At the ML-DFT-r2SCAN level, rhombohedral cadmium nickel oxide (CdNi₂O₄) (R-3m, No. 166) shows an electron-phonon resistivity at 300 K of 48 uOhm cm.

According to ML-DFT-r2SCAN, NiPtCuZn (Cm) has an electron-phonon resistivity at 300 K of 5.9 uOhm cm.

According to ML-DFT-r2SCAN, CoWAu (Fd-3m) has an electron-phonon resistivity at 300 K of 40.3 uOhm cm.

According to ML-DFT-r2SCAN, orthorhombic Y₈Al₂Si₄Ge (Immm, No. 71) has an electron-phonon resistivity at 300 K of 98 uOhm cm.